# Output of a DFT surrogate for materials that may not exist (not first-principles results)

compound	symmetry	theory	lightness (L*)
LaZn₂Ge	Amm2, #38	ML-DFT (r2SCAN)	80.7